These calculated values have been blurred a little, so none is exact.

In the approximate r²SCAN description of Zr-doped Al at 450 K, the ΔG_seg (bulk → GB) is about -0.45 eV.
In approximate HSE, the E_b for (C_O–Ca_Zr)²⁻ from C_O⁰ + Ca_Zr²⁻ (> 0 is attractive) associated with the C-Ca pair (C_O–Ca_Zr) in baddeleyite (zirconia) is about 0.36 eV.
The entry for As substituting for Si in the amorphous Ti0.50(Si,Ge)0.50 contact film on Si0.5Ge0.5 (site 22 with 7 Ti, 1 Ge and 1 Si neighbors, wide sample 4) records the approximate HSE06 with spin–orbit coupling segregation energy relative to the bulk as about -1.1 eV.
For the Ga-La pair (Ga_Al–La_Al) in alpha-alumina, the (0/2-) thermodynamic transition level above the valence band edge expected from approximate PBE0 is about 7.45 eV.
The approximate r²SCAN value of the segregation energy at the most favourable site for O-doped W at 700 K is -3.73 eV.
